Approximate values from a learned model for known or invented materials

| Crystal | Functional | Remark | Static dielectric constant |
|---|---|---|---|
| amorphous Si18Ge25Se34Te23 | ML-DFT (r2SCAN) | a learned potential made the glass | 13 |
| melt-quenched amorphous Ge0.5Bi0.31La0.19Ox | ML-DFT (r2SCAN) | a learned potential made the glass | 16 |
| melt-quenched amorphous silicon boron oxynitride (Si0.81B0.19O1.203N0.468) | ML-DFT (r2SCAN) | a learned potential made the glass | 4.7 |
| amorphous Ir63W37 oxide | ML-DFT (r2SCAN) | a learned potential made the glass | 13 |
| melt-quenched amorphous Al0.49Te0.41Zr0.1 | ML-DFT (r2SCAN) | a learned potential made the glass | 15 |
| melt-quenched amorphous TiTeGeSiOx (Ti:Te:Ge:Si = 58:23:13:6) | ML-DFT (r2SCAN) | a learned potential made the glass | 20 |
| amorphous La74Si26 oxide | ML-DFT (r2SCAN) | a learned potential made the glass | 20 |
| amorphous Si53Ca26Ge21 oxide | ML-DFT (r2SCAN) | a learned potential made the glass | 6.8 |